Surrogate-model predictions

compound	symmetry	case	method	migration barrier [eV]
BeO	P63mc	vanadium migration by the interstitial mechanism, wurtzite, charge +1	estimated r²SCAN	1.66